crystal  space group  system  functional  energy to exchange two nearby atoms [eV]
Al5O6(YO3)  Cmc21  Al and Y on each other's sites, charge: 0  ML-DFT (r2SCAN)  3.10
MgFe2O4  Fd-3m  Mg and Fe on each other's sites, charge: 0  ML-r²SCAN+U  0.35
Tm2BiMo2SeCl3O11  C2/m  Cl and Mo on each other's sites, charge: 0  ML-DFT (r2SCAN)  6.04
GeSiTe3  P-31m  Ge and Si on each other's sites, charge: 0  ML-r²SCAN+rVV10  0.37